NiSnTe3 [P21/m]
functional: ML-r2SCAN+rVV10
plasma frequency: 2.70 eV

YAu contact to CdTe(001)
functional: ML-r2SCAN with HSE06 band edges
remark: this method failed a lab check
electron barrier: 0.07 eV

LaScO$_{3}$/Ba$_{0.5}$Ca$_{0.5}$Hf$_{0.25}$Sn$_{0.75}$O$_{3}$ heterostructure on a (001) LaAl$_{0.5}$Lu$_{0.5}$O$_{3}$ substrate
functional: an ML model of a dielectric-dependent hybrid+SOC
remark: this method failed a lab check
hole barrier from the first layer into the second: 0.79 eV

HgCdS (Hg fraction 0.4375)/In$_{0.875}$Ga$_{0.125}$As$_{0.1875}$P$_{0.8125}$ heterostructure on a (001) GaAs$_{0.8125}$Sb$_{0.1875}$ substrate
functional: ML-HSE06+SOC
remark: this method failed a lab check
electron barrier from the first layer into the second: 0.68 eV

(010)-oriented orthorhombic RhSe$_{3}$Y$_{4}$ surface [Cmcm]
functional: ML-r2SCAN meta-GGA
work function: 2.86 eV

(20$\bar{2}$1)-oriented trigonal Co$_{4}$IrRh$_{3}$Ti$_{16}$ surface [P$\bar{3}$]
functional: ML-DFT (PBEsol)
work function: 3.81 eV

I4$_{1}$md NbAs(001) deposited on Cmc2$_{1}$ ZrGeTe$_{4}$(010)
functional: ML-r2SCAN+rVV10 with HSE06 band edges
remark: this method failed a lab check
electron barrier: 0.31 eV

(101)-oriented tetragonal CoCuTi$_{4}$ surface [P4/mmm]
functional: ML-r2SCAN meta-GGA
surface energy: 2.30 J/m²

rhombohedral CuN$_{2}$Ti [R$\bar{3}$m], nitrogen vacancy
functional: ML-r2SCAN with HSE06 band edges
remark: further charges may be stable
transition level above valence band (0/-1): 0.78 eV

monolayer ZrNCl on Nb(100)
functional: ML-r2SCAN+rVV10
unrelaxed work of separation: 1.17 J/m²

tetragonal InLa$_{5}$Mg$_{4}$ [P4/mmm]
functional: ML-r2SCAN meta-GGA
formation energy: -0.22 eV per atom

orthorhombic N$_{3}$Sc$_{2}$Ta [Pnma], neutral nitrogen vacancy, N-rich conditions
functional: ML-r2SCAN meta-GGA
formation energy: 3.49 eV